Machine-learning estimates, not calculations

surrogate r²SCAN+rVV10 run on P-6m2 MoC(11-20) on R-3c NaNO3(0001) (remark: this method failed a lab check: work of separation) finished: work of interfacial separation = 1.94 J m-2
surrogate r²SCAN+rVV10 run on Pd (111)/orthorhombic perovskite-type LaInO3 (001) (remark: this method failed a lab check: a work of adhesion's change between two substrates) finished: work of separation (WoS) = 1.68 J m-2
surrogate r²SCAN+rVV10 run on orthorhombic Cu3Ge (001)/orthorhombic antiperovskite Sr3SiO (010) (remark: this method failed a lab check: work of separation) finished: work of interfacial separation = 1.29 J m-2
surrogate r²SCAN+rVV10 run on cubic SrHg (100)/hexagonal Nb3Te4 (10-10) finished: work of interfacial separation = 1.27 J m-2
surrogate r²SCAN+rVV10 run on hexagonal Cd (0001)/hexagonal Tc (0001) finished: work of interfacial separation = 2.4 J m-2
surrogate r²SCAN+rVV10 run on Pnnm CuSe2(001) on Fm-3m Ni(111) finished: work of interfacial separation = 2.66 J m-2
surrogate r²SCAN+rVV10 run on tetragonal Ta3B2 (110)/fluorite-type DyH2 (111) finished: work of interfacial separation = 2.83 J m-2
surrogate r²SCAN+rVV10 run on tetragonal FePt (001)/tetragonal Cu2CdSiTe4 (103) (remark: this method failed a lab check: work of separation) finished: work of interfacial separation = 2.59 J m-2
surrogate r²SCAN+rVV10 run on orthorhombic Nb3B4 (001)/tetragonal GeO2 (110) (remark: this method failed a lab check: work of separation) finished: work of interfacial separation = 2.44 J m-2
surrogate r²SCAN+rVV10 run on Fd-3m LaNi2(100) on P42/mnm RuO2(110) finished: work of interfacial separation = 3.81 J m-2
surrogate r²SCAN+rVV10 run on tetragonal CoSn2 (100)/hexagonal Ta2AlC (0001) finished: work of interfacial separation = 3.01 J m-2
surrogate r²SCAN+rVV10 run on tetragonal FeNi (101)/cubic SrTl (111) finished: work of interfacial separation = 2.06 J m-2
surrogate r²SCAN+rVV10 run on cubic ScPd3 (111)/L12 HfIr3 (111) finished: work of interfacial separation = 4.86 J m-2
surrogate r²SCAN+rVV10 run on V (110)/Ti-ended 211 MAX-type Ti2SC (0001) (remark: this method has passed no lab check, and failed one on pairs that react) finished: work of separation (WoS) = 4.57 J m-2
surrogate r²SCAN+rVV10 run on face-centered cubic Ni (110)/tetragonal KInTe2 (100) (remark: this method failed a lab check: work of separation) finished: work of interfacial separation = 1.74 J m-2
surrogate r²SCAN+rVV10 run on rhombohedral Ni3Se2 (10-11)/orthorhombic Ti9Se2 (010) finished: work of interfacial separation = 1.87 J m-2
surrogate r²SCAN+rVV10 run on hexagonal MnBi (10-10)/orthorhombic Mo2C (101) finished: work of interfacial separation = 2.63 J m-2
surrogate r²SCAN+rVV10 run on hexagonal V2AlC (0001)/tetragonal MgF2 (100) (remark: this method failed a lab check: work of separation) finished: work of interfacial separation = 0.81 J m-2
surrogate r²SCAN+rVV10 run on cubic TmMg (110)/orthorhombic Sr2SnS4 (100) (remark: this method failed a lab check: work of separation) finished: work of interfacial separation = 1.86 J m-2
surrogate r²SCAN+rVV10 run on I-42d MgGeP2(100) on Pm-3m Rb3AuO(100) finished: work of interfacial separation = 1.5 J m-2
surrogate r²SCAN+rVV10 run on bcc Ra (100)/tetragonal Hf3Ge (110) finished: work of interfacial separation = 1.44 J m-2
surrogate r²SCAN+rVV10 run on tetragonal NbP (101)/rhombohedral NaRhO2 (10-14) (remark: this method failed a lab check: work of separation) finished: work of interfacial separation = 2.04 J m-2
surrogate r²SCAN+rVV10 run on P63/mmc Ti3SiC2(0001) on Cmcm ZrSi(010) finished: work of interfacial separation = 4.17 J m-2
surrogate r²SCAN+rVV10 run on fcc Pt (111)/hexagonal Li3P (0001) (remark: this method failed a lab check: work of separation) finished: work of interfacial separation = 1.9 J m-2